Approximate values from a learned model for known or invented materials

Crystal, Symmetry, Functional, Result
In7AlSb8, F-43m, ML-r2SCAN+rVV10, mean linear thermal expansion at 300 K 5 ppm/K
CoSb2, #12, ML-r2SCAN+rVV10, mean linear thermal expansion at 300 K 10 ppm/K
Zn2Mo3O8, P63mc, ML-r2SCAN+U, mean linear thermal expansion at 300 K 6 ppm/K
Ca4Y3Sn12Te15S3, R3, "ML-r2SCAN+rVV10, quasi-harmonic to first order", mean linear thermal expansion at 300 K by r2SCAN 15 10⁻⁶/K
FGe4Na5O16Pr4, #82, "ML-r2SCAN, quasi-harmonic to first order", mean linear thermal expansion at 300 K by r2SCAN 13 10⁻⁶/K
ScFe2B2, I4/mmm, "ML-r2SCAN, quasi-harmonic to first order", mean linear thermal expansion at 300 K by r2SCAN 7 10⁻⁶/K
As3Ca2PSi2, #5, ML-r2SCAN, mean linear thermal expansion at 300 K 10 ppm/K
Cu7Nb24Ni, #121, "ML-r2SCAN, quasi-harmonic to first order", mean linear thermal expansion at 300 K by r2SCAN 8 10⁻⁶/K
Ag6Mg5Y, #10, ML-r2SCAN, mean linear thermal expansion at 300 K 19 ppm/K
CGe3, #115, ML-r2SCAN, mean linear thermal expansion at 300 K 6 ppm/K
CoHf4InMg3Zr6, #99, "ML-r2SCAN, quasi-harmonic to first order", mean linear thermal expansion at 300 K by r2SCAN 9 10⁻⁶/K
Bi4PtRh, #146, ML-r2SCAN, mean linear thermal expansion at 300 K 11 ppm/K
Nb2O6Ra, #14, "ML-r2SCAN, quasi-harmonic to first order", mean linear thermal expansion at 300 K by r2SCAN 9 10⁻⁶/K
AlInZr2, #123, "ML-r2SCAN, quasi-harmonic to first order", mean linear thermal expansion at 300 K by r2SCAN 9 10⁻⁶/K
LiO2Sc, #166, ML-r2SCAN, mean linear thermal expansion at 300 K 18 ppm/K
Ba4PtO6, R-3c, ML-r2SCAN, mean linear thermal expansion at 300 K 13 ppm/K
InO5SrTh2, #164, "ML-r2SCAN, quasi-harmonic to first order", mean linear thermal expansion at 300 K by r2SCAN 10 10⁻⁶/K
HgSrTe2, #156, ML-r2SCAN+rVV10, mean linear thermal expansion at 300 K 8 ppm/K
LiNa7Ni32P24, #21, ML-r2SCAN, mean linear thermal expansion at 300 K 14 ppm/K
As, #194, ML-r2SCAN, mean linear thermal expansion at 300 K 11 ppm/K
Na4ZnBa2, R3m, "ML-r2SCAN, quasi-harmonic to first order", mean linear thermal expansion at 300 K by r2SCAN 33 10⁻⁶/K
NbTeTi2, #229, "ML-r2SCAN, quasi-harmonic to first order", mean linear thermal expansion at 300 K by r2SCAN 10 10⁻⁶/K
Au3Ba2Bi4Zn, #115, "ML-r2SCAN, quasi-harmonic to first order", mean linear thermal expansion at 300 K by r2SCAN 18 10⁻⁶/K
VCrTe4Mo4Se8, P-3m1, "ML-r2SCAN, quasi-harmonic to first order", mean linear thermal expansion at 300 K by r2SCAN 10 10⁻⁶/K
Al3O21Sm3Te3Ti2, #163, "ML-r2SCAN, quasi-harmonic to first order", mean linear thermal expansion at 300 K by r2SCAN 5 10⁻⁶/K
CoTi3, #63, ML-r2SCAN, mean linear thermal expansion at 300 K 9 ppm/K
Al3CTa3, #227, "ML-r2SCAN, quasi-harmonic to first order", mean linear thermal expansion at 300 K by r2SCAN 7 10⁻⁶/K
BO4ScSr, #62, "ML-r2SCAN, quasi-harmonic to first order", mean linear thermal expansion at 300 K by r2SCAN 11 10⁻⁶/K
Sr2MgTeO6, P21/c, "ML-r2SCAN, quasi-harmonic to first order", mean linear thermal expansion at 300 K by r2SCAN 10 10⁻⁶/K
GeO7Pb2S, #60, ML-r2SCAN, mean linear thermal expansion at 300 K 12 ppm/K
AsCrHgO6, #149, "ML-r2SCAN, quasi-harmonic to first order", mean linear thermal expansion at 300 K by r2SCAN 8 10⁻⁶/K
Au2Pt5Ru5Sr8, #139, "ML-r2SCAN, quasi-harmonic to first order", mean linear thermal expansion at 300 K by r2SCAN 12 10⁻⁶/K